Calculated results with some random noise added

approximate hybrid DFT (HSE06) run on 2H-MoS2 (P63/mmc), F on S's site next to W on Mo's site finished: E_b ((F_S-W_Mo)• formed from F_S• + W_Mo×, isolated defects minus complex) = 0.11 eV
approximate hybrid DFT (HSE06) run on wurtzite GaN, lithium substitutional on gallium complexed with a sulfur substitutional on nitrogen finished: E_b ((Li_Ga-S_N)′ formed from Li_Ga′′ + S_N•, isolated defects minus complex) = 1.47 eV